ML-DFT-r2SCAN gives CaTc2Zn3 (space group P6/mmm) a longitudinal sound speed of 5.15 km/s.
ML-DFT-r2SCAN gives Hf₂PdAl₃ (space group Cmmm) a longitudinal sound speed of 5.18 km/s.